All results below come from a machine-learned surrogate that estimates what the named method would give; none is a calculation or measurement. Some random noise has been added.

Within ML-HSE06, the complex binding energy (sum of the two neutral formation energies minus that of the neutral pair) for the centre in Sc2O3 resulting from the capture of interstitial Ni by a vacant Sc site comes to 7.88 eV.
The ML-HSE06 functional places the binding energy (neutral pair relative to its separate neutral parts, positive if bound) for the nearest-neighbour configuration of the Sr_B substitutional defect and the Si-on-N substitution in BN (F-43m) at 2.7 eV.
When one Y atom in place of a host Cu atom directly beside one C atom in place of a host O atom in cuprite Cu2O is treated with ML-HSE06, the pair binding strength (energy by which the neutral pair lies below its separate neutral constituents) is about 1.22 eV.
We consider vanadium occupying one Cu site in the first coordination shell of Sn at a site normally held by Cu in Cu2O (Pn-3m), for which the ML-HSE06 neutral-state binding energy is 1.2 eV.
